CaSiN2 (R-3m) by ML-hybrid DFT (HSE06) => estimated E_gap 3.70 eV
Hf2Ag3Sn2Rh5 (R-3m) by ML-hybrid DFT (HSE06) => estimated E_gap 0.00 eV
B10O9N4 (P-6) by ML-GW (G₀W₀@r2SCAN) => estimated E_gap 7.52 eV
Ba2MnCO4(OH)2 (P21/c) by ML-hybrid DFT (HSE06) => estimated E_gap 4.43 eV
SrCuO2 (P4/mmm) by ML-hybrid DFT (HSE06) => estimated E_gap 2.03 eV
LaRhAu2 (I4/mmm) by ML-hybrid DFT (HSE06) => estimated E_gap 0.00 eV
CsMg2P3O10 (Pbcn) by ML-DD-RSH-CAM with spin-orbit coupling => estimated E_gap 10.08 eV
Sc4NiPt2Zn (R-3m) by ML-hybrid DFT (HSE06) => estimated E_gap 0.00 eV
Li2ErScO4 (R-3m) by an ML model of an optimally tuned hybrid (remark: 4f levels left out) => estimated E_gap 6.81 eV
NbPTe3Se (P2) by ML-hybrid DFT (HSE06) => estimated E_gap 0.38 eV
Tc5SnO8 (I-4m2) by ML-hybrid DFT (HSE06) => estimated E_gap 0.07 eV
PbGd8O13 (C2/m) by ML-PBE0 => estimated E_gap 4.44 eV